- YInO3/KNbO3 on Y0.5Bi0.5Ga0.75Lu0.25O3(001): an ML model of a dielectric-dependent hybrid + spin-orbit coupling (remark: this method failed a lab check) conduction-band edge of KNbO$_{3}$ above that of YInO$_{3}$ -2.1 eV
- β-Al$_{0.25}$Ga$_{1.75}$O$_{3}$–β-Ga$_{2}$O$_{3}$ heterointerface (substrate: β-AlIn$_{0.25}$Ga$_{0.75}$O$_{3}$(−201)): an ML model of a dielectric-dependent hybrid + spin-orbit coupling (remark: this method failed a lab check) conduction-band edge of β-Ga$_{2}$O$_{3}$ above that of β-Al$_{0.25}$Ga$_{1.75}$O$_{3}$ -0.2 eV
- Ba$_{0.5}$Pb$_{0.5}$ZrO$_{3}$–PbHf$_{0.75}$Sn$_{0.25}$O$_{3}$ heterointerface (substrate: PbHfO$_{3}$(001)): an ML model of a dielectric-dependent hybrid + spin-orbit coupling (remark: this method failed a lab check) conduction-band edge of PbHf$_{0.75}$Sn$_{0.25}$O$_{3}$ above that of Ba$_{0.5}$Pb$_{0.5}$ZrO$_{3}$ -0.7 eV
- NaNbO$_{3}$–Ba$_{0.5}$Ca$_{0.5}$GeO$_{3}$ heterointerface (substrate: Sr$_{0.5}$Ca$_{0.5}$GeO$_{3}$(001)): an ML model of a dielectric-dependent hybrid + spin-orbit coupling (remark: this method failed a lab check) conduction-band edge of Ba$_{0.5}$Ca$_{0.5}$GeO$_{3}$ above that of NaNbO$_{3}$ -1.1 eV
- KNbO$_{3}$–PbHfO$_{3}$ heterointerface (substrate: LaScO$_{3}$(001)): an ML model of a dielectric-dependent hybrid + spin-orbit coupling (remark: this method failed a lab check) conduction-band edge of PbHfO$_{3}$ above that of KNbO$_{3}$ 1.1 eV
- β-Al$_{1.25}$In$_{0.25}$Ga$_{0.5}$O$_{3}$–β-Al$_{0.5}$In$_{0.25}$Ga$_{1.25}$O$_{3}$ heterointerface (substrate: β-AlGaO$_{3}$(010)): an ML model of a dielectric-dependent hybrid + spin-orbit coupling (remark: this method failed a lab check) conduction-band edge of β-Al$_{0.5}$In$_{0.25}$Ga$_{1.25}$O$_{3}$ above that of β-Al$_{1.25}$In$_{0.25}$Ga$_{0.5}$O$_{3}$ -0.5 eV
- β-Al$_{0.5}$In$_{0.5}$GaO$_{3}$–β-AlIn$_{0.25}$Ga$_{0.75}$O$_{3}$ heterointerface (substrate: β-Al$_{1.25}$Ga$_{0.75}$O$_{3}$(010)): an ML model of a dielectric-dependent hybrid + spin-orbit coupling (remark: this method failed a lab check) conduction-band edge of β-AlIn$_{0.25}$Ga$_{0.75}$O$_{3}$ above that of β-Al$_{0.5}$In$_{0.5}$GaO$_{3}$ 0.8 eV
- KNbO3/PbTiO3 on BiAlO3(001): an ML model of a dielectric-dependent hybrid + spin-orbit coupling (remark: this method failed a lab check) conduction-band edge of PbTiO$_{3}$ above that of KNbO$_{3}$ 0.6 eV
- SrZr0.75Sn0.25O3/Ba0.5Sr0.5HfO3 on PbSnO3(001): an ML model of a dielectric-dependent hybrid + spin-orbit coupling (remark: this method failed a lab check) conduction-band edge of Ba$_{0.5}$Sr$_{0.5}$HfO$_{3}$ above that of SrZr$_{0.75}$Sn$_{0.25}$O$_{3}$ -0.2 eV
- β-Al$_{1.5}$Ga$_{0.5}$O$_{3}$–β-Al$_{0.5}$In$_{0.25}$Ga$_{1.25}$O$_{3}$ heterointerface (substrate: β-Ga$_{2}$O$_{3}$(−201)): an ML model of a dielectric-dependent hybrid + spin-orbit coupling (remark: this method failed a lab check) conduction-band edge of β-Al$_{0.5}$In$_{0.25}$Ga$_{1.25}$O$_{3}$ above that of β-Al$_{1.5}$Ga$_{0.5}$O$_{3}$ -0.9 eV
- BaSn0.5Ge0.5O3/LaScO3 on BaZr0.25Ge0.75O3(001): an ML model of a dielectric-dependent hybrid + spin-orbit coupling (remark: this method failed a lab check) conduction-band edge of LaScO$_{3}$ above that of BaSn$_{0.5}$Ge$_{0.5}$O$_{3}$ 3.9 eV
- BiGaO3/BaTiO3 on GdScO3(001): an ML model of a dielectric-dependent hybrid + spin-orbit coupling (remark: this method failed a lab check) conduction-band edge of BaTiO$_{3}$ above that of BiGaO$_{3}$ -0.6 eV